Machine-learning estimates for materials that may not exist.

With ML-HSE, we obtain for Au2InAlTeS3 (P1) a predicted band gap of 1.79 eV.

With ML-HSE, we obtain for MnSnF4 (C2/c, monoclinic) a predicted band gap of 4.17 eV.

With ML-HSE, we obtain for C7H2ClF3O2 (P21/c, monoclinic) a predicted band gap of 3.95 eV.

With ML-DD-RSH-CAM with spin-orbit coupling, we obtain for ZnCdSi2As4 (I-4, tetragonal) a predicted band gap of 1.69 eV.

Calculations on NaZnP (P4/nmm, tetragonal) with ML-GW (G0W0 from r2SCAN) yield a predicted band gap of 2.06 eV.

Calculations on Ba3NiInO6 (C2/c, monoclinic) with ML-HSE yield a predicted band gap of 2.36 eV.

With ML-HSE, we obtain for (ClO2)V4Pd4OF27 (P1, triclinic) a predicted band gap of 2.22 eV.

Calculations on InLaO3 (R-3c, rhombohedral) with an ML model of an optimally tuned hybrid with spin-orbit coupling yield a predicted band gap of 4.95 eV.